ML estimates for real and hypothetical materials:

With ML-r2SCAN+rVV10, we obtain for the zinc blende-type boron nitride (110)/potassium(110) interface (remark: this method failed a lab check) a W_sep of 0.39 J m⁻².
With ML-r2SCAN+rVV10, we obtain for the diamond-type carbon(110)/rhodium(001) interface (remark: this method failed a lab check) a W_sep of 5.36 J m⁻².
Calculations on the vanadium nitride (001)/iridium(111) interface with ML-r2SCAN+rVV10 (remark: this method failed a lab check) yield a W_sep of 2.59 J m⁻².
With ML-r2SCAN+rVV10, we obtain for Sb(0001) on Sn-ended SrSnO3(010) (orthorhombic perovskite structure) (remark: this method failed a lab check) a W_sep of 0.61 J m⁻².